Surrogate-model predictions

ML-r2SCAN+rVV10 run on film of NaBr(110) on BaPdS2(110) finished: work of separation (WoS) = 0.3 J m⁻²
ML-r2SCAN+rVV10 run on film of Sr2Nb5O9(001) on BaNbO3(111) finished: work of separation (WoS) = 1.9 J m⁻²
ML-r2SCAN+rVV10 run on Pnma Co2Si(100) on Pnma Rb2ZnCl4(001) (remark: this method failed a lab check: work of separation) finished: work of separation (WoS) = 0.7 J m⁻²
ML-r2SCAN+rVV10 run on film of NbIr(101) on Sr2Nb5O9(001) finished: work of separation (WoS) = 2.4 J m⁻²